Surrogate-model predictions

{"compound": "CrB(021) (Cmcm) grown on HfIr3(110) (Pm-3m)", "method": "ML-r2SCAN+rVV10", "work of separation per unit area [J/m^2]": 6.9}
{"compound": "TbN(100) (Fm-3m) grown on LaAlO3(01-12) (R-3c)", "method": "ML-r2SCAN+rVV10", "work of separation per unit area [J/m^2]": 1.17}
{"compound": "CoGe(100) (C2/m) grown on HfS2(0001) (P-3m1)", "method": "ML-r2SCAN+rVV10", "remark": "this method failed a lab check: work of separation", "work of separation per unit area [J/m^2]": 0.62}
{"compound": "TaBO4(110) (I41/amd) grown on PbI2(0001) (P63mc) [4H polytype]", "method": "ML-r2SCAN+rVV10", "work of separation per unit area [J/m^2]": 0.23}
{"compound": "Cu(111) (Fm-3m) grown on LiTl(100) (Pm-3m)", "method": "ML-r2SCAN+rVV10", "work of separation per unit area [J/m^2]": 1.89}
{"compound": "Pt2Si(100) (I4/mmm) grown on Ru(10-10) (P63/mmc)", "method": "ML-r2SCAN+rVV10", "work of separation per unit area [J/m^2]": 4.2}
{"compound": "P63/mmc Mg(10-10) on Pm-3m VIr3(111)", "method": "ML-r2SCAN+rVV10", "work of separation per unit area [J/m^2]": 3.18}
{"compound": "LaZn5(11-21) (P6/mmm) grown on CaIr2P2(10-10) (P3221)", "method": "ML-r2SCAN+rVV10", "remark": "this method failed a lab check: work of separation", "work of separation per unit area [J/m^2]": 2.41}